This document contains no calculations or measurements, only machine-learned estimates of what each named method would give. Some random noise has been added.

For a system consisting of Hf0.5Zr0.5O2 in hafnia's polar orthorhombic form, with Hf and Zr in alternate (001) planes containing the P-on-O substitution and Br on the O sublattice as nearest neighbours, the ML-estimated HSE06 pair dissociation energy (energy needed to split the neutral pair into isolated neutral defects) is 3.5 eV.
Checked the ML-estimated r2SCAN bulk-to-interface transfer energy (dopant energy at the best interface site minus that in the semiconductor) for the P-on-Si substitution at the Si(111) face beneath a layer of CaGe2 (remark: an idealized interface) and got -1.0 eV.
For a single Li interstitial in the first coordination shell of one Pd atom in place of a host Sr atom in SrTiO3 (I4/mcm), ML-estimated HSE06 gives the pair dissociation energy (energy needed to split the neutral pair into isolated neutral defects) as about 2.71 eV.
Checked the ML-estimated r2SCAN segregation energy (negative when the best interface site is more stable than a site inside the semiconductor) for an interstitial Ti atom at the interface that Si(001) forms with Rh (remark: an idealized interface) and got -2.62 eV.
For reference, the ML-estimated r2SCAN interfacial work of separation for an interface holding B at an areal density of 13.3 nm^-2 between Au(111) and IrO2(110) (rutile structure) (remark: not checked against measurements) is about 1.4 J/m².
ML-estimated HSE06 puts the capture energy (drop in energy on adding one neutral interstitial to the neutral cluster) for one Al atom in an interstitial position held at a complex of one vacancy and one Se on adjoining lattice sites in Si (Fd-3m) at 5.26 eV.
Here the interface segregation energy (referenced to the dopant inside the semiconductor, negative if the best interface site attracts it) for the Sn_Si substitutional defect at the buried interface of amorphous Ta0.7La0.3O2.2-covered Si(001) (remark: an idealized interface; a learned potential made the glass) is given by ML-estimated r2SCAN as 0.0 eV.
Going by ML-estimated r2SCAN, the interfacial work of separation for Ni(111) on Ta-ended TaN(0001) (ε-TaN structure) with O at an areal density of 12.9 nm^-2 where the two meet (remark: not checked against measurements) should be 0.7 J/m².
System: FeB-type TiSi(110) coated with Zr(0001), with 6.7e14 atoms/cm² of Si at the boundary (remark: not checked against measurements); functional: ML-estimated r2SCAN; interfacial work of separation (both surfaces relaxed, impurity retained by the one that binds it more strongly): 3.0 J/m2.
Going by ML-estimated r2SCAN, the dopant segregation energy for the B-on-Si substitution at an interface site in the Ir/SiGe(110) stack (remark: an idealized interface) should be -1.51 eV.
Using ML-estimated HSE06, we find that the defect binding energy (pair and separate parts all uncharged, positive means bound) for the Mo-on-Sr substitution next to the Ag_i defect in tetragonal SrTiO3 is 2.8 eV.
The ML-estimated r2SCAN relaxed separation work (lower of the values for leaving the impurity on the film or on the substrate) for the Ta(110)/CaF2(111) (fluorite structure) interface after the addition of F at an areal density of 7.9 nm^-2 (remark: not checked against measurements) is 0.7 J/m².
System: N at an interstitial site placed at the Mo3Ge-on-Si(111) interface (remark: an idealized interface); functional: ML-estimated r2SCAN; interfacial dopant segregation energy: -2.33 eV.
Applied to a pair of adjacent defects in monolayer MoSe2 comprising the Sb_Se substitutional defect and the Sb_Se substitutional defect, ML-estimated HSE06 gives the neutral-pair binding energy (positive when the pair is more stable than its separate neutral parts) as 0.57 eV.
